ordered Ca$_{0.25}$Sr$_{0.75}$S (space group Cmcm); ML-r2SCAN+rVV10; electron density-of-states effective mass 0.84 m_0
YGa3O6 (space group Cmmm), at 300 K; ML-r²SCAN; wave-like tunneling share of κ$_L$ in percent 12.9
SrZrN2 (space group P4/nmm), neutral N vacancy; ML-r²SCAN; M$_{tot}$(with vacancy) − M$_{tot}$(pristine) 0.001 Bohr magnetons
InYSr$_2$S$_5$ (space group Cmc2$_1$); ML-r²SCAN; non-SOC r2SCAN band gap 2.36 eV
AgZrPdNi (space group F-43m); ML-r²SCAN; imaginary permittivity ε″ at 633 nm 16.8
Hg$_2$Ge$_2$AsP$_3$ (space group C2), substitutional tellurium on the arsenic site, in the growth that favours it most; ML-r2SCAN with HSE06 band edges (remark: further charges may be stable); ΔE$_f$(q = 0) with the Fermi energy at the VBM 1.04 eV
NdCrS3 (space group P42/nmc), at 300 K; ML-r²SCAN; percentage contribution of four-phonon processes to the scattering of heat-carrying phonons 4.64
AgGaP$_2$O$_7$ (space group C2), at 300 K; ML-r2SCAN+U; median velocity of the phonons responsible for heat conduction 2.48 km/s